ML-DFT-r2SCAN gives the (001) surface of BaPd2Sn2 [I4/mmm] a vacuum work function of 1.75 eV.

ML-DFT-r2SCAN predicts that the (201) facet of Hf5TaSi4 [#83] has a vacuum work function of 4.19 eV.

ML-DFT-r2SCAN predicts that the (11-20) surface of MnNi4V3 [R-3m] has a vacuum work function of 4.55 eV.

ML-DFT-r2SCAN gives the (212) facet of ZnRh4Hf5 [#123] a vacuum work function of 3.86 eV.

ML-DFT-PBEsol gives the (010) facet of Mn3SnHgSbRu2 [#36] a vacuum work function of 4.44 eV.

ML-DFT-r2SCAN gives the (100) surface of Sr2La [I41/amd] a vacuum work function of 2.60 eV.

ML-DFT-r2SCAN gives the (112) facet of BiSn5In4 [#123] a vacuum work function of 4.03 eV.

ML-DFT-r2SCAN predicts that the (0001) facet of cobalt(II) selenide (CoSe) [#194] has a vacuum work function of 5.30 eV.

ML-DFT-r2SCAN predicts that the (110) facet of Ru2CoScC [#123] has a vacuum work function of 4.13 eV.

ML-r2SCAN+rVV10 gives the (20-21) facet of Pb5In [#191] a vacuum work function of 3.88 eV.

ML-DFT-PBEsol gives the (021) surface of SrY3Te6 [C2/m] a vacuum work function of 5.34 eV.

ML-DFT-r2SCAN gives the (111) surface of Sc2Sn5Pd5 [P4mm] a vacuum work function of 4.27 eV.

ML-DFT-r2SCAN predicts that the (010) surface of La3Mg [Imm2] has a vacuum work function of 2.98 eV.

ML-DFT-r2SCAN predicts that the (20-21) facet of NbZr2Hf3La [#194] has a vacuum work function of 3.37 eV.

ML-DFT-r2SCAN predicts that the (112) facet of Pd2RuNb [#139] has a vacuum work function of 4.80 eV.

ML-DFT-PBEsol gives the (001) facet of Bi2Ir [#14] a vacuum work function of 4.34 eV.